Q: What does ML-HSE06 hybrid DFT give for Ge2O3(SO4) in Pmn21, #31?
A: The predicted bandgap energy is 5.6 eV.

Q: What does ML-HSEsol give for ZnBe2Te3 in I-4m2, #119?
A: The predicted bandgap energy is 2.5 eV.

Task: estimate the ML-HSE06 hybrid DFT result for Na3RbNp3O8 in R-3m, #166.
Answer: predicted bandgap energy 2.7 eV

Task: estimate the ML-HSE06 hybrid DFT result for Ta2V6Fe12Ni3Os in I4/mmm.
Answer: predicted bandgap energy 0.0 eV

Q: What does ML-HSE06 hybrid DFT give for TiBi2Te6 in C2/m?
A: The predicted bandgap energy is 0.1 eV.

Q: What does ML-HSE06 hybrid DFT give for Li18ScGe3Sb2S6 in P4/nmm, #129?
A: The predicted bandgap energy is 0.0 eV.

Task: estimate the ML-HSE06 hybrid DFT result for LiK2SrBr5 in Cmc21, #36.
Answer: predicted bandgap energy 5.5 eV

Q: What does ML-HSE06 hybrid DFT give for Cu3SbCl3 in I41/amd, #141?
A: The predicted bandgap energy is 0.0 eV.

Task: estimate the ML-HSE06 hybrid DFT result for K5LiCaPu3O14 in P1, #1.
Answer: predicted bandgap energy 2.5 eV

Task: estimate the ML-HSE06 hybrid DFT result for Mg2HgF6 in Pm-3m, #221.
Answer: predicted bandgap energy 4.9 eV

Q: What does ML-HSE06 hybrid DFT give for PtSnTe in P213, #198?
A: The predicted bandgap energy is 0.2 eV.

Task: estimate the ML-DD-r2SCANH with spin-orbit coupling result for Rb2HgH4 in Pnma, #62.
Answer: predicted bandgap energy 5.8 eV